ML-r2SCAN with spin–orbit coupling gives Ac3LaCl4F8 in R-3m a spin-splitting energy ΔE (VB) of 0.00 meV.

ML-r2SCAN with spin–orbit coupling predicts that BaAl2SiO6 in P2/c has a spin-splitting energy ΔE (VB) of 0.00 meV.